Task: estimate the ML-r2SCAN+rVV10 result for double-layer WOsTe₄ (remark: this method failed a lab check).
Answer: W_sep 0.351 J/m2

Q: What does ML-r2SCAN+rVV10 give for monoclinic C₈H₁₀N₄OS₂ in No. 4?
A: The effective mass of a hole (m*h) is 7.7 m_e.

Q: What does ML-r²SCAN give for triclinic Gd₂Si₂O₇ in No. 1?
A: The effective mass of a hole (m*h) is 8.0 m_e.

Task: estimate the ML-r2SCAN with HSE06's shift result for amorphous Al-Zn-Si alloy (26 at.% Zn and 14 at.% Si, balance Al) (remark: a learned potential made the glass; this method failed a lab check).
Answer: estimated optical gap E_opt from Tauc extrapolation 2.12 eV

Task: estimate the ML-r2SCAN+U and HSE06 result for monoclinic IrFeRbO₆ in No. 5.
Answer: electronic dielectric constant 5.95

Task: estimate the ML-r²SCAN result for a dilute Cu solute in Zn in Im-3m.
Answer: solution energy relative to the elemental solute 0.08 eV

Task: estimate the ML-HSE06 result for a-Si₂₀.₃Ta₁₀.₆Al₂.₃O₅₈.₇N₈ (remark: a learned potential made the glass).
Answer: estimated energy gap including band tails 3.95 eV

Q: What does ML-r2SCAN with HSE06 band edges give for YIr2 on Ge(111) (remark: this method failed a lab check)?
A: The electron barrier height is 0.47 eV.

Task: estimate the ML-r²SCAN result for orthorhombic Pt₃CuIn₁₆Er₈ in No. 47.
Answer: electron-phonon resistivity at 300 K 36.9 μΩ·cm

Q: What does ML-r²SCAN give for cubic Ni₁₀Y₇As₁₄P in No. 215?
A: The estimated electronic band gap is 0.00 eV.

Q: What does ML-HSE06 give for a-Se-Ge-Si (28 at.% Ge and 10 at.% Si, balance Se) (remark: a learned potential made the glass)?
A: The estimated band gap Eg excluding band-tail states is 2.27 eV.

Q: What does an ML model of a dielectric-dependent hybrid + spin-orbit coupling give for NaTaO3/KTaO3 on Ba0.5Sr0.5TiO3(001) (remark: this method failed a lab check)?
A: The CBO (KTaO₃ relative to NaTaO₃) is -0.39 eV.

Q: What does ML-r2SCAN+rVV10 with HSE06 band edges give for Fm-3m Fe3Si(110) on Fm-3m BaF2(111) (remark: this method failed a lab check)?
A: The electron barrier height is 2.80 eV.

Q: What does ML-r2SCAN with HSE06's shift give for amorphous tantalum silicon hafnium calcium oxide (Ta₀.₅₇Si₀.₁₈Hf₀.₁₇Ca₀.₀₈O₂.₂₀₅) (remark: a learned potential made the glass; this method failed a lab check)?
A: The estimated optical gap E_opt from Tauc extrapolation is 4.90 eV.

Q: What does ML-r2SCAN and r2SCAN+rVV10 give for ZrGeO3 in R-3?
A: The electronic dielectric constant is 4.53.

Task: estimate the ML-r2SCAN+rVV10 result for a neutral manganese vacancy in cubic Mn₅MgS₈ in No. 216 (Mn-rich).
Answer: E_form 3.16 eV

Task: estimate the ML-r²SCAN result for the (0001) surface of Y2NiP2 in P63/mmc.
Answer: γ_surf 1.73 J/m2

Q: What does ML-r2SCAN+rVV10 with HSE06 band edges give for Ir(100)/monolayer h-BN (remark: this method failed a lab check)?
A: The electron barrier height is 3.79 eV.

Task: estimate the ML-r²SCAN result for trigonal MgInS₃ in No. 162 (remark: without LO-TO splitting).
Answer: maximum zone-center phonon frequency (no LO-TO splitting) 376 cm⁻¹

Task: estimate the ML-r2SCAN+rVV10 result for monoclinic Bi₃Sr₆P in No. 14.
Answer: CBM effective mass 0.140 m_e

Q: What does ML-r²SCAN give for monoclinic Fe₂Y₃Si₄ in No. 12?
A: The unscreened plasma frequency is 1.74 eV.

Q: What does ML-HSE06 give for cubic Pt₄Cu₃MgO₁₂ in No. 204?
A: The estimated electronic band gap is 2.11 eV.

Task: estimate the ML-r2SCAN+U result for the rhombohedral Mn₆SiGeCl₁₆ (0001) surface in No. 148.
Answer: ionisation energy 6.65 eV

Q: What does ML-r2SCAN+rVV10 give for the P6₃/mmc LiO(11-20)/Pm-3m SrTiO₃(100) interface (remark: this method failed a lab check)?
A: The ideal work of separation is 1.52 J/m2.

Q: What does ML-r²SCAN give for a dilute Bi solute in bcc Co?
A: The solution energy relative to the elemental solute is 2.67 eV.

Q: What does ML-r²SCAN give for a ScRu/GaN(000-1) stack?
A: The areal energy density of the interface is 0.84 J/m2.

Task: estimate the ML-HSE06 + spin-orbit coupling result for Hg0.5Zn0.5S/GaAs0.625P0.375 on GaAs(110) (remark: this method failed a lab check).
Answer: CBO (GaAs₀.₆₂₅P₀.₃₇₅ relative to Hg₀.₅Zn₀.₅S) 0.86 eV

Q: What does ML-r²SCAN give for the cubic SnCo₆Hf₁₂ (100) surface in No. 204?
A: The γ_surf is 2.05 J/m2.

Q: What does ML-r²SCAN give for tetragonal Fe₄ScYSb₂As₂ in No. 139?
A: The unscreened plasma frequency is 2.21 eV.

Task: estimate the ML-HSE06 + spin-orbit coupling result for the In₀.₁₈₇₅Al₀.₀₆₂₅Ga₀.₇₅Sb–In₀.₃₇₅Ga₀.₆₂₅As heterointerface grown on InP(001) (remark: this method failed a lab check).
Answer: VBO (In₀.₁₈₇₅Al₀.₀₆₂₅Ga₀.₇₅Sb relative to In₀.₃₇₅Ga₀.₆₂₅As) 0.84 eV

Task: estimate the ML-HSE06 result for carbon on the oxygen site in monoclinic MgSO₄·H₂O in No. 15 (remark: further charges may be stable).
Answer: acceptor ionization energy (0/−1) 3.81 eV

Q: What does ML-r²SCAN give for rhombohedral BaGeB₂O₆ in No. 148?
A: The CBM effective mass is 0.91 m_e.